Surrogate-model predictions

At the ML-r²SCAN+rVV10 level, Bi$_2$Al$_4$O$_9$(100)/Ag$_2$SeO$_4$(011) shows an ideal work of separation of 0.81 J m-2.
At the ML-r²SCAN+rVV10 level, CaZrO$_3$(100)/LaRhO$_3$(001) shows an ideal work of separation of 3.03 J m-2.